Estimated by a model fitted to DFT

ML-HSE06 run on baddeleyite-type HfO2, nearest-neighbor pair of interstitial iron and iron on the hafnium site (remark: shallow levels aren't counted) finished: ε(+2/+1) referenced to the valence band edge = 2 eV